# Approximate values from a learned model for possibly hypothetical materials

Calculations on the SiGe (Ge fraction 0.03125)/ZnS interface on a (001) Si0.78125Ge0.21875 substrate with ML-HSE06 + SOC (remark: this method failed a lab check) yield a hole barrier from Si0.96875Ge0.03125 into ZnS of 1.24 eV.

With ML-HSE06 + SOC, we obtain for Al0.625Ga0.375P0.375Sb0.625/Zn0.25Mg0.75Se on InP(001) (remark: this method failed a lab check) a hole barrier from Al0.625Ga0.375P0.375Sb0.625 into Zn0.25Mg0.75Se of 1.85 eV.

Calculations on the AlGaAs (Al fraction 0.4375)/InGaP (In fraction 0.6875) interface on a (001) InP substrate with ML-HSE06 + SOC (remark: this method failed a lab check) yield a hole barrier from Al0.4375Ga0.5625As into In0.6875Ga0.3125P of 0.26 eV.

With ML-HSE06 + SOC, we obtain for Al0.625Ga0.375As0.3125P0.6875/Al0.4375Ga0.5625As0.75Sb0.25 on GaAs0.125P0.875(001) (remark: this method failed a lab check) a hole barrier from Al0.625Ga0.375As0.3125P0.6875 into Al0.4375Ga0.5625As0.75Sb0.25 of -1.03 eV.

Calculations on Hg0.1875Cd0.25Mg0.5625Te/Hg0.375Cd0.625S0.25Te0.75 on CdTe(110) with ML-HSE06 + SOC (remark: this method failed a lab check) yield a hole barrier from Hg0.1875Cd0.25Mg0.5625Te into Hg0.375Cd0.625S0.25Te0.75 of -0.35 eV.

With ML-HSE06 + SOC, we obtain for the AlAsSb (Sb fraction 0.125)/InGaP (In fraction 0.4375) interface on a (001) AlP0.6875Sb0.3125 substrate (remark: this method failed a lab check) a hole barrier from AlAs0.875Sb0.125 into In0.4375Ga0.5625P of 0.14 eV.

Calculations on the InGaAs (In fraction 0.25)/In0.75Ga0.25P0.25Sb0.75 interface on a (110) Ge substrate with ML-HSE06 + SOC (remark: this method failed a lab check) yield a hole barrier from In0.25Ga0.75As into In0.75Ga0.25P0.25Sb0.75 of -1.00 eV.

With ML-HSE06 + SOC, we obtain for Al0.375Ga0.625As0.625P0.375/ZnS0.4375Se0.5625 on ZnSe(110) (remark: this method failed a lab check) a hole barrier from Al0.375Ga0.625As0.625P0.375 into ZnS0.4375Se0.5625 of 0.87 eV.

With ML-HSE06 + SOC, we obtain for the InAs/InAlP (In fraction 0.75) interface on a (001) InAs0.75P0.25 substrate (remark: this method failed a lab check) a hole barrier from InAs into In0.75Al0.25P of 0.35 eV.

Calculations on the AlGaSb (Al fraction 0.75)/In0.75Al0.0625Ga0.1875As interface on a (001) GaAs substrate with ML-HSE06 + SOC (remark: this method failed a lab check) yield a hole barrier from Al0.75Ga0.25Sb into In0.75Al0.0625Ga0.1875As of 0.61 eV.

Calculations on the GaAsSb (Sb fraction 0.3125)/AlGaAs (Al fraction 0.8125) interface on a (001) InP substrate with ML-HSE06 + SOC (remark: this method failed a lab check) yield a hole barrier from GaAs0.6875Sb0.3125 into Al0.8125Ga0.1875As of 0.65 eV.

With ML-HSE06 + SOC, we obtain for the In0.375Al0.5625Ga0.0625P/AlAs interface on a (001) GaAs substrate (remark: this method failed a lab check) a hole barrier from In0.375Al0.5625Ga0.0625P into AlAs of -0.22 eV.

With ML-HSE06 + SOC, we obtain for the GaAsP (P fraction 0.875)/In0.0625Al0.0625Ga0.875P interface on a (001) In0.125Ga0.875P substrate (remark: this method failed a lab check) a hole barrier from GaAs0.125P0.875 into In0.0625Al0.0625Ga0.875P of 0.11 eV.

With ML-HSE06 + SOC, we obtain for the AlAsSb (Sb fraction 0.875)/Zn0.3125Cd0.25Mg0.4375Se interface on a (001) Zn0.125Cd0.875Se substrate (remark: this method failed a lab check) a hole barrier from AlAs0.125Sb0.875 into Zn0.3125Cd0.25Mg0.4375Se of 1.50 eV.

Calculations on the Al0.5Ga0.5As0.5Sb0.5/CdS interface on a (001) GaAs0.1875Sb0.8125 substrate with ML-HSE06 + SOC (remark: this method failed a lab check) yield a hole barrier from Al0.5Ga0.5As0.5Sb0.5 into CdS of 1.53 eV.

With ML-HSE06 + SOC, we obtain for the In0.0625Al0.5Ga0.4375N/GaN interface on a (0001) AlN substrate (remark: this method failed a lab check) a hole barrier from In0.0625Al0.5Ga0.4375N into GaN of -0.31 eV.

With ML-HSE06 + SOC, we obtain for the ZnCdSe (Zn fraction 0.375)/Ge interface on a (001) GaAs substrate (remark: this method failed a lab check) a hole barrier from Zn0.375Cd0.625Se into Ge of -1.24 eV.

Calculations on the InGaAs (In fraction 0.4375)/Al0.125In0.875P0.1875Sb0.8125 interface on a (110) In0.6875Al0.3125P substrate with ML-HSE06 + SOC (remark: this method failed a lab check) yield a hole barrier from In0.4375Ga0.5625As into Al0.125In0.875P0.1875Sb0.8125 of -0.99 eV.

With ML-HSE06 + SOC, we obtain for the In0.625Al0.25Ga0.125As/InP interface on a (001) In0.875Al0.125P substrate (remark: this method failed a lab check) a hole barrier from In0.625Al0.25Ga0.125As into InP of 0.37 eV.

Calculations on the Zn0.375Cd0.3125Mg0.3125Se/InAlSb (In fraction 0.0625) interface on a (001) InP substrate with ML-HSE06 + SOC (remark: this method failed a lab check) yield a hole barrier from Zn0.375Cd0.3125Mg0.3125Se into In0.0625Al0.9375Sb of -1.73 eV.

Calculations on the Ge/MgS0.25Se0.5625Te0.1875 interface on a (001) In0.75Al0.25As substrate with ML-HSE06 + SOC (remark: this method failed a lab check) yield a hole barrier from Ge into MgS0.25Se0.5625Te0.1875 of 2.01 eV.

With ML-HSE06 + SOC, we obtain for the AlGaSb (Al fraction 0.0625)/AlAsSb (Sb fraction 0.5) interface on a (001) AlAs0.375Sb0.625 substrate (remark: this method failed a lab check) a hole barrier from Al0.0625Ga0.9375Sb into AlAs0.5Sb0.5 of 0.82 eV.

With ML-HSE06 + SOC, we obtain for the In0.8125Al0.1875As0.8125Sb0.1875/Cd0.1875Mg0.8125S0.125Se0.875 interface on a (001) InP substrate (remark: this method failed a lab check) a hole barrier from In0.8125Al0.1875As0.8125Sb0.1875 into Cd0.1875Mg0.8125S0.125Se0.875 of 1.90 eV.

Calculations on the In0.1875Ga0.8125As0.3125Sb0.6875/AlAsSb (Sb fraction 0.375) interface on a (001) GaSb substrate with ML-HSE06 + SOC (remark: this method failed a lab check) yield a hole barrier from In0.1875Ga0.8125As0.3125Sb0.6875 into AlAs0.625Sb0.375 of 0.49 eV.